Estimated by a model fitted to DFT

Calculations on the interface between K(110) and LaInO3(100) with estimated r2SCAN+rVV10 (remark: this method failed a lab check: a work of adhesion's change between two substrates) yield an interfacial cleavage energy of 0.9 J m⁻².
With estimated r2SCAN+rVV10, we obtain for P63mc MoN(10-11) on P4/mmm FeNi(101) a work of separation (WoS) of 3.63 J m⁻².
With estimated r2SCAN+rVV10, we obtain for Rh(111)/Au(110) a work of separation (WoS) of 2.93 J m⁻².
Calculations on HgIn(01-12)/HoTl(100) with estimated r2SCAN+rVV10 yield a work of separation (WoS) of 2.15 J m⁻².
Calculations on Ti2C(100)/Zn2SnO4(001) [spinel (100)] with estimated r2SCAN+rVV10 (remark: this method failed a lab check: work of separation) yield a work of separation (WoS) of 3.43 J m⁻².
With estimated r2SCAN+rVV10, we obtain for Im-3m Nb(110) on Fm-3m Co(100) a work of separation (WoS) of 4.83 J m⁻².
Calculations on ScAl3(110)/LaB6(111) with estimated r2SCAN+rVV10 yield a work of separation (WoS) of 1.71 J m⁻².
With estimated r2SCAN+rVV10, we obtain for YCuS2(001)/NaInS2(10-11) a work of separation (WoS) of 0.54 J m⁻².
With estimated r2SCAN+rVV10, we obtain for Fe2B(101)/Ni3Sn4(20-1) a work of separation (WoS) of 3.28 J m⁻².
With estimated r2SCAN+rVV10, we obtain for the interface between In(101) and Mo-terminated Mo3Si(001) (remark: this method has passed no lab check, and failed one on pairs that react) an interfacial cleavage energy of 2.47 J m⁻².
Calculations on Fm-3m Al(111) on Pnma Sr2Ge(010) with estimated r2SCAN+rVV10 (remark: this method failed a lab check: work of separation) yield a work of separation (WoS) of 1.38 J m⁻².
With estimated r2SCAN+rVV10, we obtain for Pbcn V2C(110) on Pm-3n Mo3Ga(110) a work of separation (WoS) of 6.46 J m⁻².
With estimated r2SCAN+rVV10, we obtain for ScSi(001)/MnPd(110) a work of separation (WoS) of 2.85 J m⁻².
Calculations on Cr(100)/LiF(100) with estimated r2SCAN+rVV10 (remark: this method failed a lab check: work of separation) yield a work of separation (WoS) of 0.77 J m⁻².
With estimated r2SCAN+rVV10, we obtain for Bi(0001)/ScB12(111) a work of separation (WoS) of 1.18 J m⁻².
Calculations on the interface between Pd(001) and Ti-terminated TiB2(0001) with estimated r2SCAN+rVV10 (remark: this method has passed no lab check, and failed one on pairs that react) yield an interfacial cleavage energy of 6.08 J m⁻².
With estimated r2SCAN+rVV10, we obtain for Pm-3n Nb3Au(111) on P6422 TaSi2(0001) a work of separation (WoS) of 3.95 J m⁻².
With estimated r2SCAN+rVV10, we obtain for NbPd3(001)/Ta2O5(110) (remark: this method failed a lab check: work of separation) a work of separation (WoS) of 1.93 J m⁻².
Calculations on P63/mmc Tc(10-11) on Cmcm TiSi2(021) with estimated r2SCAN+rVV10 yield a work of separation (WoS) of 4.51 J m⁻².
With estimated r2SCAN+rVV10, we obtain for the interface between Cu(001) and IrSi(011) (remark: this method has passed no lab check, and failed one on pairs that react) an interfacial cleavage energy of 3.09 J m⁻².
Calculations on Pm-3m PdCu3(110) on F-43m CdS(110) with estimated r2SCAN+rVV10 (remark: this method failed a lab check: work of separation) yield a work of separation (WoS) of 1.53 J m⁻².
With estimated r2SCAN+rVV10, we obtain for F-43m ZnTe(110) on Ama2 Sr2GeSe4(010) a work of separation (WoS) of 0.65 J m⁻².
With estimated r2SCAN+rVV10, we obtain for NbP(101)/WSi2(110) a work of separation (WoS) of 3.31 J m⁻².
Calculations on the interface between Cu(001) and PbF2(111) with estimated r2SCAN+rVV10 (remark: this method failed a lab check: a work of adhesion's change between two substrates) yield an interfacial cleavage energy of 0.73 J m⁻².